# Predictions of a model fitted to DFT (not calculations)

hexagonal barium titanium sulfide (space group P6₃cm), Te at an interstitial site, in the growth environment that most promotes this defect / ML-r²SCAN+rVV10 with HSE06 band edges (remark: further charges may be stable) / formation energy with the Fermi level at midgap: 1.69 eV